# Neural-network predictions for known or invented materials (not simulated directly)

ML-r2SCAN meta-GGA run on monoclinic Cu₂ZnSiSeS₃ (Cm) finished: effective mass of a hole (m*h) = 0.9 m_0
ML-r2SCAN meta-GGA run on trigonal YBiTiO₆ (P312) finished: effective mass of a hole (m*h) = 5 m_0
ML-r2SCAN meta-GGA run on trigonal Cs₂Pb₂Ti₂O₇ (P3̄m1) finished: effective mass of a hole (m*h) = 4 m_0
ML-r2SCAN+rVV10, without spin-orbit coupling, averaged at 300 K, over all directions run on rhombohedral CsScS₂ (R3̄m) finished: mean hole effective mass mh* = 0.8 m_0
ML-r2SCAN meta-GGA run on triclinic GdAu₃O₆ (P1̄) finished: effective mass of a hole (m*h) = 2.2 m_0
ML-r2SCAN meta-GGA run on orthorhombic La₂GeB₂O₈ (Pbcn) finished: effective mass of a hole (m*h) = 6 m_0
ML-r2SCAN+U run on triclinic SiCo(SO₄)₂ (P1̄) finished: effective mass of a hole (m*h) = 10 m_0
ML-r2SCAN+U run on ScTiV2O6 (R3) finished: effective mass of a hole (m*h) = 9 m_0
ML-r2SCAN+U run on hexagonal Ga₂AlVO₆ (P6₃) finished: effective mass of a hole (m*h) = 11 m_0
ML-r2SCAN meta-GGA run on tetragonal LiBiCa₂F₈ (I422) finished: effective mass of a hole (m*h) = 5 m_0
ML-r2SCAN+rVV10 run on monoclinic Cs₃Sr₄V₂Ge₃Au₃S₁₇ (C2/m) finished: effective mass of a hole (m*h) = 6 m_0
ML-r2SCAN meta-GGA run on tetragonal Sr₄As₂O (I4/mmm) finished: effective mass of a hole (m*h) = 0.8 m_0
ML-r2SCAN+U+rVV10 run on orthorhombic TlGaO₃ (Pnma) finished: mean hole effective mass mh* = 2.7 m_0
ML-r2SCAN+rVV10 run on monoclinic SnB₃H₉ (C2/c) finished: effective mass of a hole (m*h) = 1.6 m_0
ML-r2SCAN meta-GGA run on monoclinic Hf₇SnO₁₅ (P2₁) finished: effective mass of a hole (m*h) = 4 m_0
ML-r2SCAN meta-GGA run on PbVO3(OH) (P-1) finished: effective mass of a hole (m*h) = 2.1 m_0
ML-r2SCAN+rVV10 run on monoclinic Cd₂As₂PI (C2/c) finished: effective mass of a hole (m*h) = 0.5 m_0
ML-r2SCAN+U run on cubic Cs₃Co(NO₂)₆ (Fm3̄) finished: effective mass of a hole (m*h) = 6 m_0
ML-r2SCAN+U run on triclinic Zn₂PdAsO₆ (P1) finished: effective mass of a hole (m*h) = 5 m_0
ML-r2SCAN+rVV10 run on AgAlTeS (I212121) finished: effective mass of a hole (m*h) = 1.0 m_0
ML-r2SCAN meta-GGA run on trigonal Ca₂CdBiP (P3̄m1) finished: effective mass of a hole (m*h) = 0.26 m_0
ML-r2SCAN meta-GGA run on triclinic Sr₂MnN₃ (P1̄) finished: effective mass of a hole (m*h) = 3.0 m_0
ML-r2SCAN+rVV10 run on monoclinic NaHgGaCl₆ (C2) finished: effective mass of a hole (m*h) = 5 m_0
ML-r2SCAN meta-GGA run on hexagonal Cu₄O(VO₄)₂ (P6₃/mmc) finished: effective mass of a hole (m*h) = 8 m_0